Machine-learning estimates, not calculations

Cmcm BaPd(010) on I41/a CaZnF4(112) was studied in ML-predicted r²SCAN+rVV10 (remark: this method failed a lab check: work of separation), where its work of separation equals 0.92 J/m².
Within ML-predicted r²SCAN+rVV10, spinel Co3O4(100) covered by cubic AgCl(100) is found to have a work of separation of 1.29 J/m².
fcc Cu(110) covered by tetragonal TaAs(103) was studied in ML-predicted r²SCAN+rVV10, where its work of separation equals 2.31 J/m².
Within ML-predicted r²SCAN+rVV10, hexagonal TlInS2(0001) covered by hexagonal FeSn(0001) (remark: this method failed a lab check: work of separation) is found to have a work of separation of 0.39 J/m².
Within ML-predicted r²SCAN+rVV10, I4/mmm TiH2(101) on C2/m TaTe2(20-1) is found to have a work of separation of 0.7 J/m².
tetragonal Cu2HgSiTe4(110) covered by tetragonal SrMoO4(112) was studied in ML-predicted r²SCAN+rVV10, where its work of separation equals 0.37 J/m².
Within ML-predicted r²SCAN+rVV10, R-3m RbSmS2(0001) on P-3m1 La2O2S(0001) is found to have a work of separation of 0.22 J/m².
Within ML-predicted r²SCAN+rVV10, tetragonal BiOI(001) covered by fcc Pt(100) (remark: this method failed a lab check: work of separation) is found to have a work of separation of 0.94 J/m².